Machine-learning estimates, not calculations

At the ML-r2SCAN level, vacancy-assisted Fe on Si sites (with V_Si), q = +1 in 4H-SiC shows a migration barrier of 5.07 eV.